Every entry in this file is a machine-learned estimate of what the listed functional would return, not a calculated or measured result. Some random noise has been added.

The estimated r2SCAN meta-GGA prediction for the relaxed separation energy per unit area of sinoite-structured Si2N2O(110) coated with Co(0001), with 1.1e15 silicon atoms per square centimetre at the boundary (remark: not checked against measurements) is 1.77 J m-2.
The energy of segregation (dopant at the optimal interface site minus dopant in the semiconductor) obtained with estimated r2SCAN meta-GGA for the Nb6C5/Si(111) heterointerface hosting magnesium occupying one Si site (remark: an idealized interface) is about -3.3 eV.
For a system consisting of an interstitial nickel atom at an interface site in the RhSb (relaxed from COD 9009911)/Si(100) stack (remark: an idealized interface), the estimated r2SCAN meta-GGA dopant segregation energy (positive if the dopant prefers the semiconductor interior to every interface site) is -1.9 eV.
The short answer is that the estimated HSE06 hybrid DFT association energy (energy cost of separating the pair) for neutral defects for interstitial Au next to interstitial Mn in diamond-cubic Ge (Fd-3m) is 1.1 eV.
When TiN(001)/pseudobrookite-structured Ta3N5(110) with 6.2 atoms of oxygen per square nanometre between film and substrate (remark: this method failed its lab check) is treated with estimated r²SCAN+rVV10, the work of adhesion (energy per area to part the interface into relaxed surfaces, leaving the impurity where the energy is lower) is 1.56 J m-2.
With estimated r2SCAN meta-GGA, the best-site segregation energy (interface minus semiconductor interior) for a single arsenic atom replacing Si at an interface site in the Ti5Ge3/SiGe(110) stack (remark: an idealized interface) is -1.41 eV.
For the RuAl(110)/MnP-structured NiGe(011) interface with 9.8e14 atoms/cm² of fluorine (remark: this method has passed no lab check, and failed one on pairs that react), the relaxed separation work (lower of the values for leaving the impurity on the film or on the substrate) expected from estimated r²SCAN+rVV10 is 0.6 J m-2.
As for a single aluminum atom replacing Si at an interface site in the a-Si0.7Ge0.3O2/Si(100) stack (remark: an idealized interface; a learned potential made the glass), the segregation energy per dopant atom with estimated r2SCAN meta-GGA comes out at about -2.4 eV.
For the S_O-As_O associate in anatase titanium dioxide, we find the estimated HSE06 hybrid DFT binding energy (positive if they attract) (between neutral defects) to be about 0.88 eV.
The work of separation after relaxation that estimated r2SCAN meta-GGA assigns to the interface between W(110) and B-terminated aluminium diboride-structured HfB2(0001) containing 1.1e15 carbon atoms per square centimetre (remark: not checked against measurements) is about 2.57 J m-2.
